Calculated results with some random noise added

crystal, symmetry, system, theory, result
monoclinic hafnium oxide, P21/c, lutetium-on-hafnium substitution complexed with a silicon-on-hafnium substitution, approximate HSE, transition level ε(0/−1) measured from the VBM 0.81 eV
4H-silicon carbide, -, phosphorus-on-silicon substitution complexed with a native carbon interstitial, approximate HSE, binding energy (energy cost of separating the pair) for P_Si[+1] + C_i[0] ⇌ (P_Si-C_i)[+1] 0.23 eV
zinc-blende gallium arsenide, -, antisite gallium on the arsenic sublattice complexed with hydrogen in an interstitial position, approximate HSE, binding energy (energy cost of separating the pair) for Ga_As[0] + H_i[+1] ⇌ (Ga_As-H_i)[+1] 1.18 eV
germanium, Fd-3m, "manganese diffusing interstitially, diamond-cubic, charge state +2, unpaired electrons: 5", approximate r²SCAN, Em (3D) 0.14 eV